These calculated values have been blurred a little, so none is exact

- Hf0.5Zr0.5O2 in hafnia's polar orthorhombic form, with Hf and Zr in alternate (001) planes, first-neighbour pair formed by W substituting for Hf and the V_Zr defect: approximate HSE06 (remark: v_Zr can rearrange into a lower defect; a level of W_Hf–v_Zr may be missing) fixed-charge binding energy (q = -4) 0.22 eV
- baddeleyite-type HfO2, Ti substituting for Hf directly beside a single Sc atom replacing Hf: approximate HSE06 pair binding energy at total charge -1 0.29 eV
- rutile SnO2, nearest-neighbor pair of an O vacancy and an In_Sn substitution: approximate HSE06 binding energy (positive if they attract) (In_Sn(-1) + v_O(+2) → In_Sn–v_O(+1)) 1.66 eV
- zircon, ZrSiO4, nearest-neighbor pair of interstitial H and Al on the Si site: approximate HSE06 binding energy (positive if they attract) (between neutral defects) 6.1 eV
- θ-Al2O3, N on the O sublattice with a single Al vacancy as its nearest neighbour: approximate HSE06 (remark: N_O–v_Al(+4) may not be converged; N_O–v_Al can rearrange into a lower defect) transition level above valence band (+4/+3) 0.33 eV
- ZnO, mobile interstitial As in charge state +3, wurtzite: approximate HSE06 (remark: In r2SCAN a form with the displaced host atom further from the guest, or the host further rearranged, lies up to 0.4 eV below the lowest compact form) migration barrier (within the (0 0 1) plane) 1.01 eV
- SiC, Ar on interstitial sites, q = 0, 4H: approximate r2SCAN (remark: At the highest saddle the closed shell isn't the lowest electronic state) rate-limiting migration barrier (within the (0 0 1) plane) 1.91 eV
- α-quartz SiO2, B on Si's site next to Hf on Si's site: approximate HSE06 (remark: the host may rearrange around B_Si–Hf_Si(+1)) binding energy of the +1 complex 0.91 eV
- β-Si3N4, P_int, q = -1: approximate r2SCAN migration barrier (along [0 0 1]) 0.54 eV
- wurtzite AlN, Ca on Al's site next to a vacancy of N: approximate HSE06 binding energy at E_F = the valence band's top 1.69 eV
- bixbyite In2O3, W_In-O_i complex: approximate HSE06 +3/+1 ionization level above the VBM 0.8 eV
- YOF (R-3m), Ga substituting Y and migrating via a Y vacancy carrying total charge -3, rhombohedral: approximate HSE06 migration barrier (within the (0 0 1) plane) 3.26 eV
- cubic ZnTe, complex of chlorine substituting for tellurium and substitutional nitrogen on the tellurium sublattice: approximate HSE06 (remark: the host may rearrange around Cl_Te–N_Te(-2)) ε(0/-2) − E_V 1.56 eV
- LaAlO3 (R-3c), Cl_O–V_O complex [+3], rhombohedral: approximate r2SCAN (remark: The guest and the vacancy have formal charges of one sign, so they may repel, and be kept together only by the definition) migration barrier (in all three dimensions) 0.94 eV
- zinc-blende CdTe (F-43m), As_Te-V_Te complex: approximate HSE06 (remark: the host may rearrange around As_Te(+1)) binding energy (positive if they attract) (Fermi level at the valence band's top) 0.29 eV
- 2H-MoS2, complex of a Cl_S substitution and a H_i interstitial: approximate HSE06 binding energy of the complex formed via Cl_S(0) + H_i(-1) → Cl_S–H_i(-1) 0.98 eV
- crystalline InGaZnO4, with Ga and Zn ordered in rows, F substituting for O in the first coordination shell of Al substituting for Ga: approximate HSE06 binding energy for Al_Ga(0) + F_O(+1) → Al_Ga–F_O(+1) -0.04 eV
- zinc-blende SiGe (F-43m), interstitial H atom in the first coordination shell of a single Sb atom replacing Si, an ordered alloy: approximate HSE06 (remark: Sb_Si–H_i can rearrange into a lower defect) fixed-charge binding energy for Sb_Si(+1) + H_i(+1) → Sb_Si–H_i(+2) -1 eV
- ZnSe (F-43m), migration of interstitial C, zinc-blende, charge 0, unpaired electrons: 2: approximate HSE06 (remark: If the spin changes on the way, to 0 unpaired electrons, the barrier in r2SCAN could be as low as 0.99 eV; If the spin changes on the way, to 0 unpaired electrons, the barrier in HSE06 could be as low as 0.88 eV; In r2SCAN, in the smaller cell, this record's own spin lies at only 0.86 eV at the highest saddle of the path with 0 unpaired electrons) rate-limiting migration barrier (in all three dimensions) 1.53 eV
- h-BN, nearest-neighbor pair of C at a N site and Al substituting for B: approximate HSE06 binding energy when E_F lies at the valence band's top 0.58 eV
- silicon, Al on Si's site next to Pt on Si's site: approximate HSE06 +1/0 level, VBM-referenced 0.73 eV
- cubic diamond (C), 1NN complex of Al substituting for C with Sn occupying one C site: approximate HSE06 binding energy in the neutral charge state 0.45 eV
- BAs, Na(i) in the +1 charge state, zinc-blende: approximate r2SCAN migration energy (in all three dimensions) 1.86 eV
- monoclinic ZrO2, scandium atom occupying a zirconium site paired with titanium replacing a zirconium atom: approximate HSE06 (remark: the host may rearrange around Sc_Zr–Ti_Zr(+1); the host may rearrange around Sc_Zr–Ti_Zr(+2)) transition level above valence band (+2/+1) 0.66 eV
- wurtzite GaN, In_Ga-F_i complex: approximate HSE06 (remark: In_Ga–F_i(+1) is lower with its parts further apart; In_Ga–F_i can rearrange into a lower defect; the host may rearrange around In_Ga–F_i(+1)) transition level above valence band (+1/-1) 1.08 eV
- tetragonal SrTiO3 (I4/mcm), Al on Ti's site next to F on O's site: approximate HSE06 (remark: sensitive to the host's soft mode; the perfect host can distort, which the reference lacks) thermodynamic +1/0 level above the valence band -0.09 eV
- BeO (P63mc), +3 state of Cl(O) diffusing via V(O), wurtzite: approximate r2SCAN (remark: The guest and the vacancy have formal charges of one sign, so they may repel, and be kept together only by the definition) migration barrier (within the (0 0 1) plane) 2.27 eV
- hexagonal La2O3, substitutional Zr on the La sublattice beside F substituting for O: approximate HSE06 (remark: a level of F_O–Zr_La(-2) may be missing) association energy for F_O(-1) + Zr_La(-1) → F_O–Zr_La(-2) 0.53 eV
- GeO2 (P3121), nitrogen hopping via vacancies, α-quartz, on O's site, paired with a vacancy of O, charge +1: approximate r2SCAN (remark: r2SCAN's barrier changed by -0.34 eV from the smaller supercell to the larger, so it may not be converged in the cell's size; In r2SCAN a form with the empty site further from the guest, or the host further rearranged, lies up to 1.4 eV below the lowest compact form; The r2SCAN search in 243 sites also met a path whose top is at only about 2.0 eV) diffusion barrier (in all three dimensions) 2.79 eV
- CaF2 (Fm-3m), extra, interstitial F atom paired with a H interstitial: approximate HSE06 neutral-state association energy 6.24 eV
- β-Ga2O3, Al on the Ga site next to substitutional S on the O sublattice: approximate HSE06 (remark: Al_Ga–S_O(+6) can rearrange into a lower defect; Al_Ga–S_O(+6) may not be converged; the host may rearrange around Al_Ga–S_O(+6); S_O(+4) may not be converged; the host may rearrange around S_O(+4)) binding energy (positive if they attract) (Al_Ga(0) + S_O(+4) + 2 h⁺ → Al_Ga–S_O(+6)) 0.46 eV
- cubic Y2O3 (Ia-3), vacancy on the yttrium site: approximate HSE06 energy of the 0/-3 transition below the conduction band bottom 3.73 eV